Estimates for ideal, clean interfaces

estimated r²SCAN+rVV10 predicts that R-3m HgIn(01-12) on Pnma Sr3SiO(100) (remark: this method failed a lab check: work of separation) has a work per unit area to separate the interface into two free surfaces of 1.42 J/m2.

estimated r²SCAN+rVV10 predicts that Al₄C₃(0001) [R-3m] with a K₂SO₄(100) [Pnma] overlayer has a work per unit area to separate the interface into two free surfaces of 0.43 J/m2.

estimated r²SCAN+rVV10 gives Ru₇B₃(0001) [P6₃mc] with a Tc(0001) [P6₃/mmc] overlayer a work per unit area to separate the interface into two free surfaces of 5.38 J/m2.

estimated r²SCAN+rVV10 predicts that CaO₂H₂(0001) [P-3m1] with a WTe₂(001) [Pmn2₁] overlayer (remark: this method failed a lab check: work of separation) has a work per unit area to separate the interface into two free surfaces of 0.24 J/m2.

estimated r²SCAN+rVV10 predicts that SnO₂(100) [P4₂/mnm] with a Ti₂InN(0001) [P6₃/mmc] overlayer (remark: this method failed a lab check: work of separation) has a work per unit area to separate the interface into two free surfaces of 5.19 J/m2.

estimated r²SCAN+rVV10 predicts that Mo₂B(101) [I4/mcm] with a V₆Si₅(011) [Ibam] overlayer has a work per unit area to separate the interface into two free surfaces of 4.74 J/m2.

estimated r²SCAN+rVV10 predicts that ZnTe(100) [F-43m] with a ZnRh₂O₄(110) [Fd-3m] overlayer has a work per unit area to separate the interface into two free surfaces of 1.72 J/m2.

estimated r²SCAN+rVV10 gives BaPbO₃(001) [Imma] with a Nb₅Ge₃(110) [I4/mcm] overlayer (remark: this method failed a lab check: work of separation) a work per unit area to separate the interface into two free surfaces of 4.62 J/m2.

estimated r²SCAN+rVV10 predicts that In₂O₃(110) [Ia-3] with a ZrO₂(110) [Pca2₁] overlayer has a work per unit area to separate the interface into two free surfaces of 2.98 J/m2.

estimated r²SCAN+rVV10 gives Sr₄P₂O(101) [I4/mmm] with a NiAl(110) [Pm-3m] overlayer (remark: this method failed a lab check: work of separation) a work per unit area to separate the interface into two free surfaces of 1.23 J/m2.

estimated r²SCAN+rVV10 gives P63/mmc NiAs(10-10) on P6/mmm CoSn(0001) a work per unit area to separate the interface into two free surfaces of 2.51 J/m2.

estimated r²SCAN+rVV10 predicts that Ba₂NF(01-12) [R-3m] with a Pd₇Se₄(010) [P2₁2₁2] overlayer (remark: this method failed a lab check: work of separation) has a work per unit area to separate the interface into two free surfaces of 1.42 J/m2.

estimated r²SCAN+rVV10 predicts that SnSe₂(0001) [P-3m1] with a SrIn₂O₄(100) [Pnma] overlayer has a work per unit area to separate the interface into two free surfaces of 0.38 J/m2.

estimated r²SCAN+rVV10 gives Cmcm TiSi2(010) on P63/mmc Zr(10-11) a work per unit area to separate the interface into two free surfaces of 4.32 J/m2.

estimated r²SCAN+rVV10 predicts that LaOCl(001) [P4/nmm] with a HoTe(100) [Fm-3m] overlayer (remark: this method failed a lab check: work of separation) has a work per unit area to separate the interface into two free surfaces of 0.64 J/m2.

estimated r²SCAN+rVV10 gives YNi₂(111) [Fd-3m] with a HfTe₂(0001) [P-3m1] overlayer a work per unit area to separate the interface into two free surfaces of 1.71 J/m2.